# Estimates from a network trained on simulations for real and hypothetical materials

MgCaO2 [Pmmn] | ML-r2SCAN, averaged at 300 K, over all directions | ⟨mh*⟩: 1.51 m_e
ordered KAl0.5Ga1.5Se3 [C2/m] | ML-r2SCAN+rVV10 | mh: 1.16 m_e
TlCdMoF7 [P1] | ML-r2SCAN+U | mh: 12.4 m_e
Mg2LaSbO6 [P21/c] | ML-r²SCAN | mh: 3.6 m_e
Ac2CoHfO6 [P21/c] | ML-r²SCAN | mh: 6.4 m_e
KTlLiCl6 [C2] | ML-r2SCAN+rVV10 | mh: 13.2 m_e
La2Sn2O7 [Fd-3m], carriers: holes | ML-HSE06 with spin-orbit coupling where it matters, averaged at 300 K | average effective mass of holes with the HSE06 hybrid functional: 1.94 m_e
V2(SO4)3 [P21/c] | ML-r2SCAN+U | mh: 12.6 m_e
Ag3La3TiS8 [R-3m] | ML-r2SCAN+rVV10 | mh: 0.77 m_e
Nb7Bi5Sb4Rh5Au3 [I-43d] | ML-r²SCAN | mh: 1.48 m_e
ZnSiTeO6 [P42nm] | ML-r²SCAN | mh: 1.74 m_e
Zn3P3C4N2 [C2/m] | ML-r²SCAN | mh: 0.80 m_e
CsCuTe [Cmcm] | ML-HSE06 with spin-orbit coupling where it matters, averaged at 300 K, over all directions | average effective mass of holes with the HSE06 hybrid functional: 0.61 m_e
Cs3ScBi2 [Ibam] | ML-r2SCAN+rVV10 | mh: 0.69 m_e
C4H5NO2P2 [P212121] | ML-r2SCAN+rVV10 | mh: 5.9 m_e
FeMoO4I [P4/nmm] | ML-r2SCAN+U | mh: 1.54 m_e